Machine-learning estimates (not first-principles results):

We ran ML-r2SCAN+rVV10 on C10H10O5Pb (space group P-1) and found that its predicted energy gap is 3.68 eV.
When SbH4PO4F6 (space group C2/c) is calculated with ML-r2SCAN+rVV10, the predicted energy gap is 5.42 eV.